The following values are all machine-learning estimates of the named functional's results, rather than calculations or measurements. Some random noise has been added.

Going by ML-HSE06, the complex binding energy (sum of the two neutral formation energies minus that of the neutral pair) for Cr substituting for Zn next to O at a site normally held by S in ZnS should be 1.2 eV.
The ML-HSE06 functional places the pair binding strength (energy by which the neutral pair lies below its separate neutral constituents) for an extra B atom between lattice sites next to one O atom in an interstitial position in orthorhombic Si2N2O at 6.42 eV.
When the Ag_i defect next to substitutional F on the N site in wurtzite GaN is treated with ML-HSE06, the neutral-pair binding energy is about 1.97 eV.
The ML-HSE06 result for the binding energy (neutral pair relative to its separate neutral parts, positive if bound) of a single Sn atom replacing In in the first coordination shell of the Nb-on-In substitution in In2O3 (Ia-3) is about -1.0 eV.
The short answer is that the ML-HSE06 defect-defect binding energy for bixbyite Y2O3 in which an empty Y lattice site has captured the B interstitial (remark: all defects neutral) is 9.4 eV.
With exchange and correlation described by ML-HSE06, the complex binding energy (sum of the two neutral formation energies minus that of the neutral pair) for the Si_Ge substitutional defect adjacent to the O vacancy in quartz-type GeO2 is -0.95 eV.
With the ML-HSE06 functional, the neutral complex binding energy for an extra Ta atom between lattice sites directly beside substitutional Zr on the Ga site in zinc-blende GaSb works out to 1.7 eV.
The short answer is that the ML-HSE06 defect binding energy (pair and separate parts all uncharged, positive means bound) for a complex of Sc occupying one Hf site and a vacancy on the Hf sublattice at nearest-neighbour separation in HfSiO4 (I41/amd) is -0.5 eV.
For a system consisting of a pair of adjacent defects in cuprite Cu2O comprising the Nb_Cu substitutional defect and the O vacancy, the ML-HSE06 defect-pair binding energy (all species neutral, positive for attraction) is 0.4 eV.
Based on ML-HSE06, the binding energy (separated minus paired, all defects neutral) for the F_i defect directly beside the C_O substitutional defect in La2O3 is estimated at 0.6 eV.
The ML-HSE06 prediction for the defect-pair binding energy (all species neutral, positive for attraction) of one Ga atom in place of a host Ge atom next to a vacancy left by a missing O atom in GeO2 (P3121) is 2.1 eV.
Method: ML-HSE06; property: neutral complex binding energy; structure: the nearest-neighbour pair of the Hf_i defect and substitutional Cr on the C site in diamond; value: 7.70 eV.
Next is the 1NN complex of Sc at an interstitial site with an interstitial C atom in 4H-SiC, where ML-HSE06 puts the neutral-pair binding energy (positive when the pair is more stable than its separate neutral parts) at 2.9 eV.
With ML-HSE06, the pairing energy (isolated neutral defects minus neutral pair, positive if bound) for the Mn_i defect in the first coordination shell of Ru substituting for W in bulk 2H-WS2 is 1.75 eV.
When the 1NN complex of the Br-on-O substitution with Ni at an interstitial site in Sc2O3 (Ia-3) (remark: all defects neutral) is treated with ML-HSE06, the defect-pair binding energy is about -0.1 eV.
For a system consisting of C at an interstitial site and interstitial B on neighbouring sites in CeO2, the ML-HSE06 association energy (energy released on pairing, with all species neutral) is 3.5 eV.
The ML-HSE06 prediction for the pair binding strength (energy by which the neutral pair lies below its separate neutral constituents) of a pair of adjacent defects in bixbyite Sc2O3 comprising Zn at an interstitial site and S on the O sublattice is 0.0 eV.
Going by ML-HSE06, the defect binding energy (pair and separate parts all uncharged, positive means bound) for the nearest-neighbour pair of substitutional La on the Si site and the C monovacancy in SiC (F-43m) should be about 4.83 eV.
